Surrogate-model predictions

Fe(110)/InGaO3(11-20) | ML-predicted r2SCAN+rVV10 (remark: this method failed a lab check: work of separation) | work of separation: 2.1 J/m²
Sb(0001) bonded to C49-structured ZrSi2(001) | ML-predicted r2SCAN+rVV10 (remark: this method has passed no lab check, and failed one on pairs that react) | work of separation: 0.82 J/m²
Ti5Te4(110)/SrBi2O4(100) | ML-predicted r2SCAN+rVV10 (remark: this method failed a lab check: work of separation) | work of separation: 0.32 J/m²
R-3m KErS2(10-14) on P-1 Nb2Se9(001) | ML-predicted r2SCAN+rVV10 | work of separation: 0.4 J/m²
Ga(001)/K(110) | ML-predicted r2SCAN+rVV10 | work of separation: 1.09 J/m²
YB4(100)/NbIr3(110) | ML-predicted r2SCAN+rVV10 | work of separation: 4.36 J/m²
Ar(110)/GdTaO4(001) | ML-predicted r2SCAN+rVV10 | work of separation: 0.16 J/m²
TiO2(101) (P4_2/mnm)/hexagonal MoS2(0001) | ML-predicted r2SCAN+rVV10 | work of separation: 0.37 J/m²
LaGa2(0001)/Ti3Al(10-10) | ML-predicted r2SCAN+rVV10 | work of separation: 3.39 J/m²
Tl(0001)/hexagonal C(0001) | ML-predicted r2SCAN+rVV10 | work of separation: 0.42 J/m²
RuB2(001)/Nb3Te(111) | ML-predicted r2SCAN+rVV10 | work of separation: 4.4 J/m²
V3Ge(110)/Ca3AsN(100) | ML-predicted r2SCAN+rVV10 (remark: this method failed a lab check: work of separation) | work of separation: 2.64 J/m²
Imm2 Cu2SnTe3(101) on P63/mmc AlTi4N3(0001) | ML-predicted r2SCAN+rVV10 | work of separation: 2.97 J/m²
Si(100)/RuGa2(111) | ML-predicted r2SCAN+rVV10 | work of separation: 1.97 J/m²
ThN(100)/KBrO3(11-20) | ML-predicted r2SCAN+rVV10 (remark: this method failed a lab check: work of separation) | work of separation: 6.47 J/m²
Hf(0001) on ZrN(001) (rock salt structure) | ML-predicted r2SCAN+rVV10 (remark: this method has passed no lab check, and failed one on pairs that react) | work of separation: 2.93 J/m²
Ti5Si3(0001)/NbPd3(101) | ML-predicted r2SCAN+rVV10 | work of separation: 4.6 J/m²
WSi2(101)/PdHg(110) | ML-predicted r2SCAN+rVV10 | work of separation: 2.56 J/m²
tetragonal YSi2(001)/SrHg(111) | ML-predicted r2SCAN+rVV10 | work of separation: 1.6 J/m²
ZrIr3(100)/Tm(10-10) | ML-predicted r2SCAN+rVV10 | work of separation: 4.92 J/m²
Ta2C(01-11)/Sc3InN(110) | ML-predicted r2SCAN+rVV10 | work of separation: 2.2 J/m²
Ta(110)/cubic GeTe(100) | ML-predicted r2SCAN+rVV10 (remark: this method failed a lab check: work of separation) | work of separation: 3.05 J/m²
Ni3C(01-12)/CdZnTe2(100) [zincblende (110)] | ML-predicted r2SCAN+rVV10 (remark: this method failed a lab check: work of separation) | work of separation: 1.83 J/m²
Ir(111)/cubic C(110) | ML-predicted r2SCAN+rVV10 (remark: this method failed a lab check: work of separation) | work of separation: 4.84 J/m²